These calculated values have been blurred a little, so none is exact.

Modelling bismuth oxyiodide/platinum diselenide bilayer (remark: this method failed a lab check: barrier for holes) with approximate r²SCAN+rVV10 with HSE06 band edges, one finds that the valence band offset Ev(PtSe2) − Ev(BiOI) is 1.03 eV.
The approximate r²SCAN+rVV10 with HSE06 band edges number for the valence band offset Ev(HgI2) − Ev(WTeS) of WTeS/mercuric iodide bilayer (remark: this method failed a lab check: barrier for holes) is -0.20 eV.
If approximate r²SCAN+rVV10 with HSE06 band edges is used for HfSSe on PdSe2 (remark: this method failed a lab check: barrier for holes), the resulting valence band offset Ev(PdSe2) − Ev(HfSSe) is about 0.18 eV.
Q: What is the approximate r²SCAN+rVV10 with HSE06 band edges valence band offset Ev(WS2) − Ev(PtSe2) for platinum diselenide/tungsten disulfide bilayer (remark: this method failed a lab check: barrier for holes)? A: 0.1 eV.
For W0.5Mo0.5Te2/PtSSe bilayer (remark: this method failed a lab check: barrier for holes), the valence band offset Ev(PtSSe) − Ev(Mo0.5W0.5Te2) at the approximate r²SCAN+rVV10 with HSE06 band edges level of theory is -1.0 eV.
The approximate r²SCAN+rVV10 with HSE06 band edges value of the valence band offset Ev(PtS2) − Ev(PdSe2) for palladium diselenide/platinum disulfide bilayer (remark: this method failed a lab check: barrier for holes) is -0.37 eV.
Question: For ScOBr on WS2 (remark: this method failed a lab check: barrier for holes), what is the valence band offset Ev(WS2) − Ev(ScOBr) in approximate r²SCAN+rVV10 with HSE06 band edges? Answer: about 1.96 eV.
Approximate r²SCAN+rVV10 with HSE06 band edges | MoSSe/W0.25Mo0.75Te2 bilayer (remark: this method failed a lab check: barrier for holes) | valence band offset Ev(Mo0.75W0.25Te2) − Ev(MoSSe) | about 0.4 eV
We consider MoTe2 on ZrSe3 (remark: this method failed a lab check: barrier for holes), for which the approximate r²SCAN+rVV10 with HSE06 band edges valence band offset Ev(ZrSe3) − Ev(MoTe2) is -0.84 eV.
